{"compound": "tetragonal Nb5Zn4Ti", "space_group": "P4/mmm, #123", "method": "ML-DFT (r2SCAN)", "absorption of a small sphere in water (700 to 1350 nm) [μm²/μm³]": 4.56}
{"compound": "orthorhombic ScNb2Pt9", "space_group": "Cmc21, #36", "method": "ML-DFT (r2SCAN)", "absorption of a small sphere in water (700 to 1350 nm) [μm²/μm³]": 2.96}
{"compound": "Ca4La6CuAg2Pt3", "space_group": "Cmmm", "method": "ML-DFT (r2SCAN)", "absorption of a small sphere in water (700 to 1350 nm) [μm²/μm³]": 5.75}
{"compound": "tetragonal Sr2Ga4CuAu3S2", "space_group": "P4/mmm, #123", "method": "ML-DFT (r2SCAN)", "absorption of a small sphere in water (700 to 1350 nm) [μm²/μm³]": 6.14}
{"compound": "Ca4ZrCu8Ge3As7", "space_group": "P-1", "method": "ML-DFT (r2SCAN)", "absorption of a small sphere in water (700 to 1350 nm) [μm²/μm³]": 6.02}
{"compound": "orthorhombic Sc5Ir6Fe", "space_group": "Immm, #71", "method": "ML-DFT (r2SCAN)", "absorption of a small sphere in water (700 to 1350 nm) [μm²/μm³]": 4.14}
{"compound": "rhombohedral Zn3TiTa3N8", "space_group": "R-3m, #166", "method": "ML-DFT (r2SCAN)", "absorption of a small sphere in water (700 to 1350 nm) [μm²/μm³]": 6.48}
{"compound": "orthorhombic Ge2SbAsRh2", "space_group": "Pmma, #51", "method": "ML-DFT (r2SCAN)", "absorption of a small sphere in water (700 to 1350 nm) [μm²/μm³]": 4.52}
{"compound": "Ca2MgGeN", "space_group": "P4/mmm", "method": "ML-DFT (r2SCAN)", "absorption of a small sphere in water (700 to 1350 nm) [μm²/μm³]": 13.5}
{"compound": "tetragonal Pd4Si3In", "space_group": "I4/mmm, #139", "method": "ML-DFT (r2SCAN)", "absorption of a small sphere in water (700 to 1350 nm) [μm²/μm³]": 4.92}
{"compound": "monoclinic AgAl8", "space_group": "C2/m, #12", "method": "ML-DFT (r2SCAN)", "absorption of a small sphere in water (700 to 1350 nm) [μm²/μm³]": 1.05}
{"compound": "orthorhombic La3Y3Ni2Ge4As6", "space_group": "Pmm2, #25", "method": "ML-DFT (r2SCAN)", "absorption of a small sphere in water (700 to 1350 nm) [μm²/μm³]": 6.27}
{"compound": "orthorhombic Sb2P2Pd5", "space_group": "Cmce, #64", "method": "ML-DFT (r2SCAN)", "absorption of a small sphere in water (700 to 1350 nm) [μm²/μm³]": 4.27}
{"compound": "hexagonal Sc6IrSn2", "space_group": "P-62m, #189", "method": "ML-DFT (r2SCAN)", "absorption of a small sphere in water (700 to 1350 nm) [μm²/μm³]": 6.80}
{"compound": "tetragonal LaAl4Co4", "space_group": "P42/n, #86", "method": "ML-DFT (r2SCAN)", "absorption of a small sphere in water (700 to 1350 nm) [μm²/μm³]": 5.04}
{"compound": "Hf8AgW6Au", "space_group": "Cmmm", "method": "ML-DFT (r2SCAN)", "absorption of a small sphere in water (700 to 1350 nm) [μm²/μm³]": 5.04}